These calculated values have been blurred a little, so none is exact

approximate HSE06 predicts that a defect pair of a F interstitial defect and Sr replacing Hf in baddeleyite-type hafnium(IV) oxide (remark: Sr_Hf–F_i(-1) can rearrange into a lower defect; the host may rearrange around Sr_Hf–F_i(-1); Sr_Hf–F_i can rearrange into a lower defect; the host may rearrange around Sr_Hf(0); F_i can rearrange into a lower defect) has an association energy ((Sr_Hf–F_i)^{-} from Sr_Hf^{0} + F_i^{-}, isolated defects minus complex) of 2.43 eV.